TaBi3O4N2 (Cmc21)
functional: ML-HSE06 hybrid DFT
estimated band-gap energy: 2.55 eV

Y15GeO24 (C2)
functional: ML-HSE06 hybrid DFT
estimated band-gap energy: 2.68 eV

NaCaBiO4 (P4122)
functional: ML-HSE06 hybrid DFT
estimated band-gap energy: 2.99 eV

AcAsS (P21/m)
functional: ML-GW (G₀W₀@r2SCAN)
estimated band-gap energy: 0.70 eV